formula; functional; specific interface energy γ_i [J m⁻²]
Ca5Ge3 on Si(110), with segregated Se; ML-r2SCAN; -0.28
Pd3B on Ge(111); ML-r2SCAN; -0.03
NbPd3 on 6H-SiC(000-1); ML-r2SCAN; 1.28
Ag/β-Ga₂O₃(001) Schottky junction; ML-r2SCAN; 1.77
TiRu on Si(110), with segregated Li; ML-r2SCAN; 0.64
Zr₃Cu₄Si₂/GaP(110) Schottky junction; ML-r2SCAN; 0.26
Zr₃Si₂/Ga₂AsP(001) Schottky junction; ML-r2SCAN; 0.12
YZn₁₂/β-Ga₂O₃(-201) Schottky junction; ML-r2SCAN; -0.87
EuSi₂/In₂AsP(001) Schottky junction; ML-r2SCAN; -0.33
CaAl2 on AlGaN2(000-1); ML-r2SCAN; 0.34
NbCr₂/AlGaN₂(10-10) Schottky junction; ML-r2SCAN; 1.40
TaV₂/c-BN(110) Schottky junction; ML-r2SCAN; 2.91
PdGe/AlGaSb₂(001) Schottky junction; ML-r2SCAN; 0.42
NbH2 on AlGaN2(000-1); ML-r2SCAN; -0.25
ZrTe₃/GaN(000-1) Schottky junction; ML-r2SCAN; 1.10
PtGe/In₂AsP(110) Schottky junction; ML-r2SCAN; 0.58
Ag₃Sb/CdTe(110) Schottky junction; ML-r2SCAN; 0.47
Os on O-terminated diamond(110); ML-r2SCAN; 3.22
NbB/InP(100) Schottky junction; ML-r2SCAN; 1.07
WIr₃/3C-SiC(100) Schottky junction; ML-r2SCAN; 1.73
TaSi₂/BeTe(001) Schottky junction; ML-r2SCAN; 1.79
Hf₅Si₃/SiGe(100) Schottky junction; ML-r2SCAN; 0.94
RuO₂/InGaP₂(110) Schottky junction; ML-r2SCAN; -2.60
LaH₂/AlGaSb₂(110) Schottky junction; ML-r2SCAN; -0.33
HfSi/α-Ga₂O₃(0001) Schottky junction; ML-r2SCAN; -2.88
NiSi on AlGaN2(10-10); ML-r2SCAN; 1.62
NbSn₂/ZnO(000-1) Schottky junction; ML-r2SCAN; -0.18
FeB₄/ZnTe(001) Schottky junction; ML-r2SCAN; 1.91
HfNi₂Ga/GaAs(100) Schottky junction; ML-r2SCAN; 0.70
GdSi/CdSe(0001) Schottky junction; ML-r2SCAN; -1.20
HfPd₃/H-terminated diamond(111) Schottky junction; ML-r2SCAN; 0.75
Hf₅Sn₃/6H-SiC(000-1) Schottky junction; ML-r2SCAN; 1.51